Surrogate-model predictions

cubic SrMg(110) on cubic Y2Ti2O7(110) / surrogate r2SCAN+rVV10 (remark: this method failed a lab check: work of separation) / W_sep: 1.24 J/m^2
orthorhombic ZrSi(010) on tetragonal NaMgAs(101) / surrogate r2SCAN+rVV10 (remark: this method failed a lab check: work of separation) / W_sep: 0.74 J/m^2
Pm-3m MgPd(110) on I41/a HfGeO4(112) / surrogate r2SCAN+rVV10 (remark: this method failed a lab check: work of separation) / W_sep: 1.97 J/m^2
trigonal Ag2F(01-11) on cubic YPt3(110) / surrogate r2SCAN+rVV10 / W_sep: 2.18 J/m^2
hexagonal LaCu2(10-11) on orthorhombic RuGa2(111) / surrogate r2SCAN+rVV10 (remark: this method failed a lab check: work of separation) / W_sep: 2.53 J/m^2
tetragonal AlGaAs2(100) [zincblende (110)] on orthorhombic CaSnO3(001) / surrogate r2SCAN+rVV10 / W_sep: 1.99 J/m^2
cubic ZrB12(110) on cubic Ag(110) / surrogate r2SCAN+rVV10 / W_sep: 2.42 J/m^2
Fm-3m Pd(111) on Ia-3 In2O3(100) / surrogate r2SCAN+rVV10 (remark: this method failed a lab check: work of separation) / W_sep: 1.75 J/m^2
cubic Au(100) on hexagonal WN(10-10) / surrogate r2SCAN+rVV10 / W_sep: 1.3 J/m^2
hexagonal AlB2(0001) on tetragonal Ti4O5(100) / surrogate r2SCAN+rVV10 / W_sep: 3.34 J/m^2
Pm-3m HoMg(100) on P-1 HfZrO4(001) [baddeleyite (001)] / surrogate r2SCAN+rVV10 (remark: this method failed a lab check: work of separation) / W_sep: 2.96 J/m^2
cubic KMgF3(100) on cubic ZnS(100) / surrogate r2SCAN+rVV10 / W_sep: 0.69 J/m^2
hexagonal Ru2B3(10-12) on tetragonal BaWO4(101) / surrogate r2SCAN+rVV10 (remark: this method failed a lab check: work of separation) / W_sep: 1.15 J/m^2
tetragonal IrO2(100) on cubic BaMoO3(110) / surrogate r2SCAN+rVV10 / W_sep: 2.63 J/m^2
cubic YH2(110) on cubic TiRe(100) / surrogate r2SCAN+rVV10 / W_sep: 3.03 J/m^2
Pm-3m RbGeI3(100) on R-3c Ga2O3(01-12) / surrogate r2SCAN+rVV10 / W_sep: 0.4 J/m^2
hexagonal Nb5N6(0001) on cubic Th(111) / surrogate r2SCAN+rVV10 / W_sep: 2.65 J/m^2
cubic LaPb3(110) on cubic CsH(110) / surrogate r2SCAN+rVV10 (remark: this method failed a lab check: work of separation) / W_sep: 0.6 J/m^2
tetragonal CoPt(001) on orthorhombic Sr3Sn2O7(100) / surrogate r2SCAN+rVV10 (remark: this method failed a lab check: work of separation) / W_sep: 0.83 J/m^2
Pnma PtSi(101) on Pm-3m VTc(110) / surrogate r2SCAN+rVV10 / W_sep: 3.87 J/m^2
Pb(111)/O-terminated PtCoO2(01−11) (delafossite structure) / surrogate r2SCAN+rVV10 (remark: this method has passed no lab check, and failed one on pairs that react) / W_sep: 1.65 J/m^2
cubic LaPd3(111) on rhombohedral Sb(0001) / surrogate r2SCAN+rVV10 / W_sep: 1.42 J/m^2
Pnma Sb2Se3(100) on Pnma CaZrO3(010) / surrogate r2SCAN+rVV10 / W_sep: 0.46 J/m^2
cubic InSb(110) on cubic ScPtSb(110) / surrogate r2SCAN+rVV10 / W_sep: 1.7 J/m^2
trigonal CaMg2N2(0001) on tetragonal LiOH(001) / surrogate r2SCAN+rVV10 / W_sep: 0.59 J/m^2
C2/m Y2Si2O7(110) on I4/mmm K2MgH4(001) / surrogate r2SCAN+rVV10 / W_sep: 0.56 J/m^2
C2/m Nb2Se(100) on C2/m MgV2O6(10-1) / surrogate r2SCAN+rVV10 (remark: this method failed a lab check: work of separation) / W_sep: 2.31 J/m^2
orthorhombic NaMgF3(010) on cubic AlP(110) / surrogate r2SCAN+rVV10 / W_sep: 0.75 J/m^2
cubic Nb(111) on cubic Li3Sb(111) / surrogate r2SCAN+rVV10 (remark: this method failed a lab check: work of separation) / W_sep: 1.81 J/m^2
Ba(110)/NbO(110) (niobium monoxide structure) / surrogate r2SCAN+rVV10 (remark: this method has passed no lab check, and failed one on pairs that react) / W_sep: 1.82 J/m^2
P63/mmc Ho(10-10) on P63/mcm Ti5Si3(10-11) / surrogate r2SCAN+rVV10 / W_sep: 3 J/m^2
hexagonal Hf5Si3(0001) on TaN(11-20) (P-6m2) / surrogate r2SCAN+rVV10 / W_sep: 4.06 J/m^2